Surrogate-model predictions

[ML-estimated HSE06] ZrHfO₄ (space group Pc), nearest-neighbor Y_Zr–S_O pair, ordered alloy structure (remark: shallow levels aren't counted): (+5/+3) transition level above the valence band = 1.23 eV
[ML-estimated HSE06] beta-Ga₂O₃ (space group C2/m), nearest-neighbor Te_O–Mg_Ga pair (remark: shallow levels aren't counted): (+3/+1) transition level above the valence band = 1.37 eV
[ML-estimated HSE06] zinc-blende ZnS, nearest-neighbor Mg_Zn–Be_Zn pair: association energy (positive means attraction) for (Be_Zn–Mg_Zn)⁰ formed from Be_Zn⁰ + Mg_Zn⁰ = 0.07 eV
[surrogate HSE06] β-SiC, nearest-neighbor O_C–Ge_Si pair: association energy (positive means attraction) for neutral pair from neutral constituents = 0.31 eV
[ML-estimated HSE06] zircon-type ZrSiO₄, nearest-neighbor Fᵢ–Mg_Si pair: association energy (positive means attraction) for (Mg_Si–Fᵢ)⁺² formed from Mg_Si⁺¹ + Fᵢ⁺¹ = 1.23 eV
[ML-HSE06] cubic Y₂O₃, nearest-neighbor Va_O–In_Y pair: association energy (positive means attraction) for neutral pair from neutral constituents = 0.97 eV
[estimated HSE06] bixbyite In₂O₃ (space group Ia-3), nearest-neighbor Mnᵢ–Fᵢ pair: association energy (positive means attraction) for (Fᵢ–Mnᵢ)⁺² formed from Fᵢ⁻¹ + Mnᵢ⁺³ = 1.33 eV
[estimated HSE06] CuAu-type GaInAs₂, nearest-neighbor Si_Ga–Hf_In pair, ordered alloy structure: association energy (positive means attraction) for neutral pair from neutral constituents = -0.28 eV
[estimated HSE06] beta-Si₃N₄ (space group P6₃/m), nearest-neighbor Ti_Si–Ti_Si pair (remark: shallow levels aren't counted): acceptor ionization energy (0/-1) = 3.34 eV
[ML-HSE06] m-HfO₂, nearest-neighbor Coᵢ–Re_Hf pair (remark: shallow levels aren't counted): (+4/+3) transition level above the valence band = 2.08 eV
[surrogate HSE06] monoclinic ZrO₂ (space group P2₁/c), nearest-neighbor Hᵢ–In_Zr pair: association energy (positive means attraction) for (In_Zr–Hᵢ)⁰ formed from In_Zr⁻¹ + Hᵢ⁺¹ = 0.46 eV
[ML-predicted HSE06] diamond-cubic Ge (space group Fd-3m), nearest-neighbor C_Ge–Au_Ge pair: association energy (positive means attraction) for (Au_Ge–C_Ge)⁻² formed from Au_Ge⁻² + C_Ge⁰ = 0.25 eV